{"compound": "Ti6MgIr5", "space_group": "Cmmm", "method": "ML-r2SCAN meta-GGA", "bare intraband plasma frequency ħω_p [eV]": 3.14}
{"compound": "La₆In₅Ga", "space_group": "Immm, no. 71", "method": "ML-r2SCAN meta-GGA", "bare intraband plasma frequency ħω_p [eV]": 3.04}
{"compound": "Ca₂Au₆Ge", "space_group": "P-3m1, no. 164", "method": "ML-r2SCAN meta-GGA", "bare intraband plasma frequency ħω_p [eV]": 5.14}
{"compound": "AlSiNi₂Ge₂Rh₇", "space_group": "Cmmm, no. 65", "method": "ML-r2SCAN meta-GGA", "bare intraband plasma frequency ħω_p [eV]": 3.17}
{"compound": "CaPdGa₂", "space_group": "Cmcm, no. 63", "method": "ML-r2SCAN meta-GGA", "bare intraband plasma frequency ħω_p [eV]": 5.26}
{"compound": "Ba3Pr2Al6Ga2Au8", "space_group": "Pm", "method": "ML-r2SCAN meta-GGA", "bare intraband plasma frequency ħω_p [eV]": 3.36}
{"compound": "Sr₆CoRhPt₂", "space_group": "R3, no. 146", "method": "ML-r2SCAN meta-GGA", "bare intraband plasma frequency ħω_p [eV]": 1.74}
{"compound": "Zr₂MgAs", "space_group": "P2₁/m, no. 11", "method": "ML-r2SCAN meta-GGA", "bare intraband plasma frequency ħω_p [eV]": 2.87}